Properties predicted by machine learning (not calculations).

According to ML-r²SCAN+U and HSE06, SrCo(CO3)F2 in P6_3, hexagonal has a largest longitudinal g of 53 mV m/N.
At the ML-r2SCAN level, Y2TiGe3 in P63/mmc shows a Debye temperature of 375 K.
According to ML-r2SCAN, LuTa7O19 in P-6c2, hexagonal has a hole mass (along c) of 7.3 m_e.
According to ML-r2SCAN, CoPd5Ni2 in Pbam, orthorhombic has a states at the Fermi level of 0.87 per eV per atom.